Approximate values from a learned model.

[ML-r2SCAN+rVV10 with HSE06 band edges] Mg(0001)–1L-h-BN interface (remark: this method failed a lab check): electron barrier height = 2.53 eV